Estimates, from a fitted model

# ML-estimated Debye θ [K]; ML-estimated enthalpy of formation [eV per atom]; ML-estimated melting point [K]; ML-estimated atomic volume [Å^3]; ML-estimated highest zone-centre phonon frequency [cm⁻¹]
Eu2Ag6P5 (I4/mmm) | 208 -0.45 1168 19.52 319
LuB3.97Sn0.03 | 694 -0.58 3002 9.82 1212
Ga3Pd20As6 | 262 -0.47 1279 15.10 246
Fe1.25Ge0.8Si0.2 | 397 -0.17 1251 12.80 371
SmAgPb | 218 -0.50 1417 25.1 148
La2SmCu2Se2O4 | 304 -2.62 1748 16.99 498
Li0.88Nb3O0.61N3.39 (P6_3/mcm) | 467 -1.37 2209 10.81 735
Y3SiC | 414 -0.70 2123 21.8 457
LaTeAu | 197 -1.22 1719 28.1 148
GdInNi2 | 254 -0.40 1457 17.67 221
Sr0.95Sn4Sb11.95Au0.05 | 191 -0.17 778 29.6 160
CeSi4Rh9 | 355 -0.85 1852 14.33 402
Zr2IrC | 352 -0.91 2370 15.84 587
TiCoN | 679 -1.14 2035 10.05 578
Ni3AsW3 (Fd-3m) | 363 -0.14 1761 13.18 352
OGa5 | 293 -0.52 627 18.70 456
DyGa2Ir2 | 221 -0.74 1849 17.76 269
BaLa0.08Mn1.92P2 | 330 -0.96 1787 21.4 311
CsRb2Yb3F12 | 260 -3.87 1277 17.15 474
Re0.19Ir0.81 | 423 -0.13 2788 14.10 182
Xe0.92Tm0.08 | 73.6 -0.53 246 55.8 141
Ce3Cu4Si4 | 333 -0.62 1618 18.45 349
Re1.2Ru1.8N | 432 -0.14 1975 11.94 515
MgAl2Ge2O8 (C2/c) | 520 -2.75 1809 13.05 959
Ba0.37K0.63SbO3 (Pm-3m) | 526 -2.09 1626 13.89 762
Ti3AlO0.52C0.48N (P6_3/mmc) | 660 -1.45 2265 12.12 642
KNbSiSb2 | 222 -0.41 1223 27.3 455
Li2AgPd | 249 -0.32 940 14.44 386
LiErSn | 284 -0.68 1584 22.5 289
Al0.92Ga0.08PPt5 | 275 -0.61 1588 14.70 367
BSe | 341 -0.39 1281 16.40 1045
TbAg0.29Zn0.71Sb2 | 231 -0.73 1277 24.7 183